Machine-learning estimates for known or invented materials (not first-principles results)

Formula	Symmetry	Functional	Result
ScZrIn$_{3}$	P2$_{1}$/c, #14	ML-r2SCAN	formation energy per atom -0.40 eV/atom
Eu$_{2}$WS$_{4}$(001) surface	I-42m, #121	ML-r2SCAN+rVV10	γ$_{surf}$ 0.52 J/m²
Ba$_{6}$ZrTi$_{2}$Fe$_{9}$Pd$_{3}$	I4/mmm, #139	ML-r2SCAN	Drude plasma energy ħΩ_p 1.84 eV
Zn$_{2}$InAl$_{3}$O$_{8}$	R-3m, #166	ML-r2SCAN	formation energy per atom -2.60 eV/atom